# Approximate values from a learned model for real and hypothetical materials

When K3ScF6 (P21/c) is calculated with ML-DD-r2SCANH, the lowest direct band-to-band transition energy minus band gap in DD-r2SCANH is 0.004 eV.
We ran ML-DD-r2SCANH with spin-orbit coupling on Zn$_{4}$Se$_{3}$S (#31) and found that its lowest direct band-to-band transition energy minus band gap in DD-r2SCANH is 0.000 eV.
When Tl$_{3}$Ga$_{9}$O$_{2}$S$_{13}$ (#174) is calculated with ML-DD-r2SCANH with spin-orbit coupling, the lowest direct band-to-band transition energy minus band gap in DD-r2SCANH is 0.019 eV.
When BaPrAuS$_{3}$ (#63) is calculated with ML-DD-r2SCANH with spin-orbit coupling (remark: 4f levels left out), the lowest direct band-to-band transition energy minus band gap in DD-r2SCANH is 0.144 eV.
We ran ML-DD-r2SCANH on Be4Al6O12Se (P63mc) and found that its lowest direct band-to-band transition energy minus band gap in DD-r2SCANH is 0.000 eV.
We ran ML-DD-r2SCANH with spin-orbit coupling on LiTlAgScS4 (P21) and found that its lowest direct band-to-band transition energy minus band gap in DD-r2SCANH is 0.065 eV.
When C9H11IO3 (P-1) is calculated with ML-DD-r2SCANH with spin-orbit coupling, the lowest direct band-to-band transition energy minus band gap in DD-r2SCANH is 0.050 eV.
We ran ML-DD-r2SCANH with spin-orbit coupling on ScSbS$_{3}$ (#14) and found that its lowest direct band-to-band transition energy minus band gap in DD-r2SCANH is 0.152 eV.
We ran ML-DD-r2SCANH with spin-orbit coupling on LiVWO6 (Pnma) and found that its lowest direct band-to-band transition energy minus band gap in DD-r2SCANH is 0.029 eV.
We ran ML-DD-r2SCANH with spin-orbit coupling on Y$_{2}$GeO$_{5}$ (#15) and found that its lowest direct band-to-band transition energy minus band gap in DD-r2SCANH is 0.008 eV.
We ran ML-DD-r2SCANH on Sr$_{3}$Y$_{4}$O$_{9}$ (#146) and found that its lowest direct band-to-band transition energy minus band gap in DD-r2SCANH is 0.020 eV.
When Al5Te2P3O21 (P21/c) is calculated with ML-DD-r2SCANH with spin-orbit coupling, the lowest direct band-to-band transition energy minus band gap in DD-r2SCANH is 0.028 eV.